Surrogate-model predictions for real and hypothetical materials

When YTh2GeP4 (Fdd2) is calculated with ML-HSE06 hybrid DFT, the formation energy from the elements is -1.3 eV/atom. We ran ML-r2SCAN meta-GGA on the Ca-Mg-In compound Ca3MgIn3 (Cm) and found that its formation energy from the elements is -0.5 eV/atom. When Ba4CaCu2O6(CO3) (Cmm2) is calculated with ML-r²SCAN+U, the formation energy from the elements is -2.4 eV/atom. We ran ML-r2SCAN meta-GGA on La3NdCu2Si2Sn2 (I4/mmm) and found that its formation energy from the elements is -0.7 eV/atom. When the Ba-Cu-Sn compound Ba2CuSn7 (P-4m2) is calculated with ML-r2SCAN meta-GGA, the formation energy from the elements is -0.4 eV/atom. When radium carbonate (Pnma) is calculated with ML-r2SCAN meta-GGA, the formation energy from the elements is -2.4 eV/atom. We ran ML-r2SCAN meta-GGA on La4Zn5P (lanthanum zinc phosphide) (P2/m) and found that its formation energy from the elements is -0.6 eV/atom. When Se14H14N2ZnO5S2 (P-1) is calculated with ML-r²SCAN+rVV10, the formation energy from the elements is -0.4 eV/atom. When distrontium silicate (I-42d) is calculated with ML-HSE06 hybrid DFT, the formation energy from the elements is -3.1 eV/atom. We ran ML-r2SCAN meta-GGA on KLaCl4 (P2/c) and found that its formation energy from the elements is -2.6 eV/atom. When Ba4Ta3NbO12 (I41/a) is calculated with ML-r2SCAN meta-GGA, the formation energy from the elements is -3.2 eV/atom. We ran ML-r2SCAN meta-GGA on Cu2MgCo4S8 (copper magnesium cobalt sulfide) (R-3m) and found that its formation energy from the elements is -0.6 eV/atom. When Li2Ca2MgSiN4 (P21/m) is calculated with ML-r2SCAN meta-GGA, the formation energy from the elements is -1.1 eV/atom. We ran ML-r²SCANh on Sc2PaTe11Pb2 (P21/m) and found that its formation energy from the elements is -0.8 eV/atom. When CuCs5Se3 (Pnma) is calculated with ML-r²SCAN+rVV10, the formation energy from the elements is -1.1 eV/atom. We ran ML-r²SCAN+U on Ba2CeMnO5 (barium cerium manganese oxide) (P21/c) and found that its formation energy from the elements is -3.0 eV/atom.